Estimated by a model fitted to DFT

Within ML-estimated r²SCAN+rVV10, the Sr (111)/MoSi2 (101) interface (remark: this method has passed no lab check, and failed one on pairs that react) is found to have a W_sep of 2.12 J/m^2.

Within ML-estimated r²SCAN+rVV10, the rock-salt GdSb (100)/orthorhombic Cs2P3 (111) interface (remark: this method failed a lab check: work of separation) is found to have a W_sep of 0.57 J/m^2.

Within ML-estimated r²SCAN+rVV10, the monoclinic TaSb2 (20-1)/tetragonal Y2BiO2 (101) interface is found to have a W_sep of 1.05 J/m^2.

Within ML-estimated r²SCAN+rVV10, the monoclinic NbSb2 (001)/tetragonal Hf2Si (211) interface is found to have a W_sep of 3.17 J/m^2.

the cubic Si (100)/trigonal SrMg2As2 (0001) interface was studied in ML-estimated r²SCAN+rVV10, where its W_sep equals 1.06 J/m^2.

Within ML-estimated r²SCAN+rVV10, the Zn (0001)/Sr-terminated SrSnO3 (010) interface (remark: this method failed a lab check: a work of adhesion's change between two substrates) is found to have a W_sep of 0.91 J/m^2.

the RuAl (110)/TiO2-terminated BaTiO3 (001) interface was studied in ML-estimated r²SCAN+rVV10 (remark: this method failed a lab check: a work of adhesion's change between two substrates), where its W_sep equals 1.99 J/m^2.

Within ML-estimated r²SCAN+rVV10, the C15 MgCu2 (110)/rhombohedral Al2O3 (01-12) interface (remark: this method failed a lab check: work of separation) is found to have a W_sep of 1.34 J/m^2.

the orthorhombic IrSi (010)/fcc Pb (110) interface was studied in ML-estimated r²SCAN+rVV10, where its W_sep equals 1.8 J/m^2.

Within ML-estimated r²SCAN+rVV10, the tetragonal Mo2B (001)/rhombohedral Ba2NF (10-14) interface (remark: this method failed a lab check: work of separation) is found to have a W_sep of 1.95 J/m^2.

Within ML-estimated r²SCAN+rVV10, the D03 Fe3Al (100)/rhombohedral TlErS2 (0001) interface (remark: this method failed a lab check: work of separation) is found to have a W_sep of 0.85 J/m^2.

the hexagonal GaN (11-20)/monoclinic Al2O3 (100) interface was studied in ML-estimated r²SCAN+rVV10, where its W_sep equals 0.41 J/m^2.

Within ML-estimated r²SCAN+rVV10, the hexagonal Sc5Ge3 (10-10)/cubic ZnAl2O4 (110) interface (remark: this method failed a lab check: work of separation) is found to have a W_sep of 2.46 J/m^2.

the TiSi2 (021) (Cmcm)/rhombohedral Sr2NI (0001) interface was studied in ML-estimated r²SCAN+rVV10 (remark: this method failed a lab check: work of separation), where its W_sep equals 0.2 J/m^2.

I4/mcm Nb5Si3(101) on Pm-3m PdCu3(110) was studied in ML-estimated r²SCAN+rVV10, where its W_sep equals 3.87 J/m^2.

the cubic InSb (100)/rhombohedral YOF (0001) interface was studied in ML-estimated r²SCAN+rVV10, where its W_sep equals 0.28 J/m^2.

Within ML-estimated r²SCAN+rVV10, the hexagonal NbN (10-11)/cubic PbSe (111) interface (remark: this method failed a lab check: work of separation) is found to have a W_sep of 2.04 J/m^2.

Within ML-estimated r²SCAN+rVV10, Im-3m Mo(110) on Fm-3m K2SiF6(110) (remark: this method failed a lab check: work of separation) is found to have a W_sep of 0.39 J/m^2.

Within ML-estimated r²SCAN+rVV10, the Rh (001)/SrMoO3 (110) interface (remark: this method has passed no lab check, and failed one on pairs that react) is found to have a W_sep of 2.59 J/m^2.

Within ML-estimated r²SCAN+rVV10, P-3m1 MgCl2(0001) on Fm-3m K2Te(111) is found to have a W_sep of 0.15 J/m^2.

P6/mmm YCo5(0001) on Fm-3m InTe(110) was studied in ML-estimated r²SCAN+rVV10, where its W_sep equals 2.16 J/m^2.

Within ML-estimated r²SCAN+rVV10, Pm-3m HoHg(110) on Pm-3n Mo3Ga(110) is found to have a W_sep of 3.41 J/m^2.

Within ML-estimated r²SCAN+rVV10, Fm-3m Pt(110) on Pm-3m YbIn(111) is found to have a W_sep of 4.04 J/m^2.

the trigonal Sc2C (0001)/hexagonal Hf5Si3 (0001) interface was studied in ML-estimated r²SCAN+rVV10, where its W_sep equals 2.76 J/m^2.